Estimated by a model fitted to DFT

1. Fd-3m YPt2(111) on R-3m Sr3V2O8(0001): surrogate r2SCAN+rVV10 (remark: this method failed a lab check: work of separation) ideal work of separation 2.23 J/m^2
2. LaGa2(0001) on hexagonal Si3N4(10-10): surrogate r2SCAN+rVV10 (remark: this method failed a lab check: work of separation) ideal work of separation 2.96 J/m^2
3. Pm-3m ZrRh3(100) on Pnma Bi2S3(100): surrogate r2SCAN+rVV10 (remark: this method failed a lab check: work of separation) ideal work of separation 2.48 J/m^2
4. cubic HfO2(110) on AlN(11-20): surrogate r2SCAN+rVV10 ideal work of separation 2.24 J/m^2
5. Y2C3(100) on Ba2Nb5O9(001): surrogate r2SCAN+rVV10 ideal work of separation 1.9 J/m^2
6. BaCeO3(001) on tetragonal HfO2(100): surrogate r2SCAN+rVV10 ideal work of separation 2.36 J/m^2
7. AlSb(100) on LiAlSi(110): surrogate r2SCAN+rVV10 ideal work of separation 0.98 J/m^2
8. ZnGa2S4(100) on CaGeN2(110): surrogate r2SCAN+rVV10 ideal work of separation 0.51 J/m^2
9. CaGa4O7(100) on rhombohedral LaAlO3(10-11): surrogate r2SCAN+rVV10 ideal work of separation 2.1 J/m^2
10. Pnma Ca2Si(001) on I4/mmm La2O2Te(101): surrogate r2SCAN+rVV10 ideal work of separation 0.8 J/m^2
11. Ni3Si(100) on MgPd(110): surrogate r2SCAN+rVV10 ideal work of separation 3.38 J/m^2
12. La3TaO7(001) on SnTe(110): surrogate r2SCAN+rVV10 ideal work of separation 0.67 J/m^2
13. K2SnCl6(111) on InSe(0001) [P63/mmc]: surrogate r2SCAN+rVV10 ideal work of separation 0.23 J/m^2
14. V(110) on NiSi2(110): surrogate r2SCAN+rVV10 ideal work of separation 4.25 J/m^2
15. WS2(0001) on GaP(100): surrogate r2SCAN+rVV10 ideal work of separation 0.31 J/m^2
16. Pd(111) on PtSi(111) (MnP structure): surrogate r2SCAN+rVV10 (remark: this method has passed no lab check, and failed one on pairs that react) ideal work of separation 3.51 J/m^2
17. Co2Al9(001) on CuS(0001): surrogate r2SCAN+rVV10 ideal work of separation 1.9 J/m^2
18. P63/mmc V2AlC(0001) on P4/mmm CuAu(001): surrogate r2SCAN+rVV10 ideal work of separation 4.09 J/m^2
19. Pt3Sn(111) bonded to MoO2(100): surrogate r2SCAN+rVV10 (remark: this method has passed no lab check, and failed one on pairs that react) ideal work of separation 1.68 J/m^2
20. Ni3Sn4(001) on Zn2SnO4(001) [spinel (100)]: surrogate r2SCAN+rVV10 (remark: this method failed a lab check: work of separation) ideal work of separation 1.37 J/m^2
21. BeTe(111)A on hexagonal ZnS(0001)A: surrogate r2SCAN+rVV10 ideal work of separation 1.2 J/m^2
22. HfH2(112) on PrN(100): surrogate r2SCAN+rVV10 (remark: this method failed a lab check: work of separation) ideal work of separation 1.56 J/m^2
23. cubic CuI(100) on SrTiO3(100): surrogate r2SCAN+rVV10 ideal work of separation 0.6 J/m^2
24. YCuS2(100) on BaO2(110): surrogate r2SCAN+rVV10 ideal work of separation 0.65 J/m^2
25. BaPd(010) on Ni3Sn4(001): surrogate r2SCAN+rVV10 ideal work of separation 1.25 J/m^2
26. Fm-3m Pt(100) on P63/mmc Ru2B3(10-12): surrogate r2SCAN+rVV10 ideal work of separation 5.03 J/m^2
27. ThGe(100) on LaNi2(111): surrogate r2SCAN+rVV10 ideal work of separation 1.99 J/m^2
28. Cmcm TaB(010) on P43212 Y2Ge2O7(001): surrogate r2SCAN+rVV10 (remark: this method failed a lab check: work of separation) ideal work of separation 2.7 J/m^2
29. R-3 Pd20Te7(01-12) on I-42d CuInSe2(110): surrogate r2SCAN+rVV10 (remark: this method failed a lab check: work of separation) ideal work of separation 1.02 J/m^2
30. InBi(001) on TiAl3(101): surrogate r2SCAN+rVV10 ideal work of separation 1.39 J/m^2
31. Fm-3m Ca(111) on Fm-3m Co2FeAl(100): surrogate r2SCAN+rVV10 ideal work of separation 2.63 J/m^2
32. ScRh3(100) on LaCuO3(01-12): surrogate r2SCAN+rVV10 ideal work of separation 6.02 J/m^2